Please note that all values here are machine-learned estimates of the indicated method's results, not actual calculations or measurements. Some random noise has been added.

The estimated r2SCAN value of the bulk-to-interface segregation energy for the Hf2Au (relaxed from COD 1510176)/Si(110) interface with the Li interstitial (remark: an idealized interface) is about -1.1 eV.
According to estimated r2SCAN, the segregation energy (minimum dopant energy over interface sites minus its energy within the semiconductor) for the Bi-on-Si substitution at the interface of Pd (fcc) on Si(110) (remark: an idealized interface) equals -2.02 eV.
Checked the estimated r2SCAN relaxed work of separation (cost per unit area of detaching the film, with the impurity on the more favourable face) for zircon-type ScPO4(100) coated with Rh(001), with 1.1e15 atoms/cm² of Cl at the boundary (remark: not checked against measurements) and got 0.05 J/m2.
Using estimated r2SCAN, we find that the segregation energy per atom (most stable interface position minus a position inside the semiconductor) for the Zn_Si substitutional defect placed at the Nb2Se3-on-Si(110) interface (remark: an idealized interface) is about -1.8 eV.
Within the estimated r2SCAN approximation, the interface segregation energy for a single Cl interstitial at the interface of TaC on Si(001) (remark: an idealized interface) takes the value -3.6 eV.
Note that the estimated HSE06 binding energy (cost of moving the two defects far apart, all species neutral) for monolayer MoSe2 with Cl occupying one Se site sitting right next to the B_Mo substitutional defect is about 2.0 eV.
